Rough figures, taken from calculations and perturbed at random

approximate HSE gives a Sr–vacancy defect pair (Sr(Hf)–V(O)) in baddeleyite-type HfO2 (remark: the host may rearrange around Sr_Hf–v_O(+2); a lower state of Sr_Hf–v_O(+2) may be missing) a (2+/0) level relative to the valence band maximum of 1 eV.
approximate HSE gives a La–N defect pair (La(Zr)–N(O)) in monoclinic ZrO2 (remark: the host may rearrange around La_Zr–N_O(+4)) a (4+/3+) level relative to the valence band maximum of 0.71 eV.
approximate HSE predicts that C on O's site next to Ti on Ga's site in β-Ga2O3 (C2/m) has a (+/-) level relative to the valence band maximum of 3.16 eV.
approximate HSE predicts that a Sr–Y defect pair (Sr(Hf)–Y(Hf)) in monoclinic ordered Hf0.5Zr0.5O2 (Pc, No. 7) (chemically ordered alloy) has a (0/-) level relative to the valence band maximum of 0.65 eV.
approximate HSE predicts that an O–Sc defect pair (O(N)–Sc(Al)) in 2H-AlN has a (+/0) level relative to the valence band maximum of 4.79 eV.
approximate HSE predicts that a Ge–Cu defect pair (Ge(Si)–Cu(i)) in alpha-quartz SiO2 (P3221, No. 154) (remark: the host may rearrange around Ge_Si–Cu_i(-1)) has a (+/-) level relative to the valence band maximum of 5.05 eV.
approximate HSE predicts that a vacancy of Sr next to a vacancy of Sr in tetragonal SrTiO3 (I4/mcm) (remark: sensitive to the host's soft mode; the perfect host can distort, which the reference lacks; the host may rearrange around v_Sr–v_Sr(0); the host may rearrange around v_Sr–v_Sr(-1)) has a (0/-) level relative to the valence band maximum of 0.7 eV.
approximate HSE predicts that an Al–N defect pair (Al(Mg)–N(O)) in B1 MgO has a (2+/+) level relative to the valence band maximum of 0.41 eV.
approximate HSE gives a Cl–Cl defect pair (Cl(S)–Cl(S)) in 2H-MoS2 (P63/mmc, No. 194) (remark: at or just beyond a band edge in HSE06) a (0/-) level relative to the valence band maximum of 1.32 eV.
approximate HSE gives a C dopant on a N site (C(N)) in orthorhombic Si2N2O (Cmc21, No. 36) a (0/-) level relative to the valence band maximum of 2.57 eV.
approximate HSE predicts that a vacancy of Ca next to interstitial H in CaF2 (Fm-3m) (remark: v_Ca–H_i(-3) may not be converged) has a (-/3-) level relative to the valence band maximum of 7.45 eV.
approximate HSE predicts that a C–Ca defect pair (C(N)–Ca(Ga)) in wurtzite GaN (P63mc, No. 186) (remark: C_N–Ca_Ga(+4) may not be converged) has a (4+/2+) level relative to the valence band maximum of 0.85 eV.
approximate HSE predicts that a N–Sn defect pair (N(O)–Sn(In)) in bixbyite In2O3 has a (2+/+) level relative to the valence band maximum of 1.25 eV.
approximate HSE predicts that a Ga–Ga defect pair (Ga(Sn)–Ga(Sn)) in tetragonal rutile SnO2 has a (-/2-) level relative to the valence band maximum of 1.28 eV.
approximate HSE gives C on Si's site next to Hf on Si's site in beta-Si3N4 (P63/m) a (-/2-) level relative to the valence band maximum of 3.89 eV.
approximate HSE gives a Si–vacancy defect pair (Si(Sc)–V(O)) in cubic Sc2O3 (Ia-3, No. 206) a (-/3-) level relative to the valence band maximum of 5.61 eV.
approximate HSE gives a F–N defect pair (F(O)–N(O)) in cubic Y2O3 a (+/0) level relative to the valence band maximum of 2.31 eV.
approximate HSE predicts that a P–vacancy defect pair (P(Se)–V(W)) in 2H-WSe2 (remark: P_Se–v_W(0) can rearrange into a lower defect; P_Se–v_W can rearrange into a lower defect) has a (0/-) level relative to the valence band maximum of -0.26 eV.
approximate HSE predicts that a Si–vacancy defect pair (Si(Al)–V(Al)) in theta-Al2O3 (remark: the host may rearrange around Si_Al–v_Al(+1); the host may rearrange around Si_Al–v_Al(0)) has a (+/0) level relative to the valence band maximum of 0.7 eV.
approximate HSE predicts that Ge vacancy in zinc-blende SiGe (F-43m) (an ordered alloy) (remark: v_Ge(-1) can rearrange into a lower defect; v_Ge(-2) can rearrange into a lower defect) has a (-/2-) level relative to the valence band maximum of 0.51 eV.
approximate HSE predicts that F on O's site next to N on O's site in wurtzite ZnO (P63mc) (remark: F_O–N_O(+5) has rearranged away from the named sites; F_O–N_O(+5) may not be converged) has a (5+/+) level relative to the valence band maximum of -0.4 eV.
approximate HSE predicts that a Mg–S defect pair (Mg(B)–S(N)) in c-BN has a (+/0) level relative to the valence band maximum of 0.5 eV.
approximate HSE predicts that a C–vacancy defect pair (C(As)–V(As)) in zinc-blende AlAs has a (2+/0) level relative to the valence band maximum of 0.77 eV.
approximate HSE gives a P–vacancy defect pair (P(Si)–V(O)) in tetragonal ZrSiO4 (I41/amd, No. 141) a (+/0) level relative to the valence band maximum of 5.69 eV.
approximate HSE predicts that a divacancy (V2) (V(Si)–V(Si)) in diamond cubic Si has a (0/-) level relative to the valence band maximum of 0.38 eV.
approximate HSE gives a vacancy–H defect pair (V(O)–H(i)) in zircon-type HfSiO4 a (2-/3-) level relative to the valence band maximum of 7.08 eV.
approximate HSE predicts that a F dopant on a C site (F(C)) in 4H-SiC (P63mc, No. 186) has a (+/0) level relative to the valence band maximum of 2.45 eV.
approximate HSE predicts that Si on Ge's site next to a vacancy of Ge in rutile GeO2 (P42/mnm) (remark: Si_Ge–v_Ge(+2) can rearrange into a lower defect; the host may rearrange around Si_Ge–v_Ge(0); Si_Ge–v_Ge can rearrange into a lower defect) has a (2+/0) level relative to the valence band maximum of 0.1 eV.
approximate HSE predicts that a F–N defect pair (F(O)–N(O)) in rhombohedral LaAlO3 (R-3c, No. 167) (remark: the host may rearrange around F_O–N_O(+2)) has a (2+/+) level relative to the valence band maximum of 1.39 eV.
approximate HSE predicts that a Se–Te defect pair (Se(As)–Te(As)) in zinc-blende GaAs (F-43m, No. 216) (remark: the host may rearrange around Se_As–Te_As(0); at or just beyond a band edge in HSE06) has a (2+/0) level relative to the valence band maximum of 1.65 eV.
approximate HSE predicts that a S–vacancy defect pair (S(P)–V(In)) in zinc-blende InP (F-43m, No. 216) (remark: S_P–v_In(+4) can rearrange into a lower defect; the host may rearrange around S_P–v_In(+4); S_P–v_In(+1) can rearrange into a lower defect; S_P–v_In can rearrange into a lower defect; at or just beyond a band edge in HSE06) has a (4+/+) level relative to the valence band maximum of 0.37 eV.